| Crystal | Symmetry | Method | ΔH$_{f}$ [eV per atom] |
|---|---|---|---|
| Sc$_{3}$SiB$_{3}$ | Amm2 | ML-r2SCAN | -0.72 |
| Cr$_{9}$Co$_{7}$Si$_{5}$N$_{3}$ | C2/m | ML-PBEsol | -0.49 |
| Mg9Ga5CuNi4 | Im-3m | ML-r2SCAN | -0.18 |
| BaCr$_{7}$Ga$_{5}$ | Imm2 | ML-r2SCAN | -0.06 |